Within an ML model of a learned potential, amorphous Si59Mg38Ti3 oxynitride with 25% N is found to have a dens. of 2.71 g cm⁻³.
Au8Mg2Sn(001) surface in Immm was studied in ML-r²SCAN, where its work function Φ equals 4.64 eV.
Within ML-r²SCAN, CrFeNi2 in P4/mmm is found to have an ωp of 3.70 eV.
a ScCo contact on c-BN (001) was studied in ML-r²SCAN, where its energy per unit interface area equals 2.84 J/m^2.
amorphous Zr77Hf19Ba4 oxide was studied in ML-r²SCAN (remark: a learned potential made the glass), where its static relative permittivity equals 22.5.
Pd3YZn9 in C2/m was studied in ML-r²SCAN, where its estimated energy band gap equals 0.00 eV.
Within ML-r²SCAN, Cs2O4Rh(001) surface in I4/mmm is found to have a surface energy σ of 0.13 J/m^2.
A dilute Sc solute in Cu in Im-3m was studied in ML-r²SCAN, where its solution energy E_sol (elemental solute reference) equals 0.07 eV.
C3O8Sn in P2 was studied in ML-HSE06 (remark: without LO-TO splitting), where its top zone-centre optical mode equals 1749 cm⁻¹.
Within an ML model of a dielectric-dependent hybrid + spin-orbit coupling, β-In0.5Ga1.5O3/β-Al0.25Ga1.75O3 on β-Al0.75In0.5Ga0.75O3(−201) (remark: this method failed a lab check) is found to have a barrier height for electrons going from β-In0.5Ga1.5O3 to β-Al0.25Ga1.75O3 of 0.19 eV.
Within ML-r²SCAN, a dilute W solute in Ti in P63/mmc is found to have a solution energy E_sol (elemental solute reference) of 0.75 eV.
Bi14FeO24 in I-4 was studied in ML-HSE06, where its estimated energy band gap equals 1.00 eV.
Within ML-r²SCAN, Ag26Mo7O34 in P2 is found to have an electronic contribution to the dielectric constant from r2SCAN of 5.67.
A neutral Au vacancy in La4AuSi5O18 in P1 (Au-rich) was studied in ML-r²SCAN, where its E_f equals 3.14 eV.
Au3S3Y in R-3 was studied in ML-r²SCAN, where its electronic contribution to the dielectric constant from r2SCAN equals 8.6.
Within ML-r2SCAN+rVV10, amorphous As14Sr21S65 (remark: a learned potential made the glass) is found to have an E_form of -0.83 eV per atom.
a Pt2Si contact on 4H-SiC (000-1) was studied in ML-r2SCAN with HSE06 band edges (remark: this method failed a lab check), where its Ec − EF at the interface equals 1.18 eV.
Ge2IrLaPb in C2/m was studied in ML-r²SCAN, where its formation energy equals -0.61 eV per atom.
amorphous silicon titanium scandium oxide (Ti/(Si+Ti+Sc) = 0.09, Sc/(Si+Ti+Sc) = 0.07) was studied in ML-HSE06 (remark: a learned potential made the glass), where its estimated bandgap with tail states equals 5.12 eV.
Within ML-r²SCAN, amorphous Si73C27 at 2.555 g/cm³ (remark: a learned potential made the glass) is found to have a static relative permittivity of 17.7.
Within an ML model of a learned potential, amorphous silicon scandium oxide (Sc/(Si+Sc) = 0.34) is found to have a dens. of 2.63 g cm⁻³.
Within ML-r²SCAN, As3BaLa3S in Pmmn is found to have a formation energy of -1.94 eV per atom.
Within ML-r2SCAN+rVV10 with HSE06 band edges, AlGaAs2 (112) [zincblende (110)]/ZrS2 (0001) is found to have a barrier height for holes going from AlGaAs2 to ZrS2 of 1.12 eV.
amorphous Si0.672N0.328:H (33 at.% H, 2.175 g/cm3) was studied in ML-r2SCAN+rVV10 (remark: a learned potential made the glass), where its elastic modulus (E) equals 89 GPa.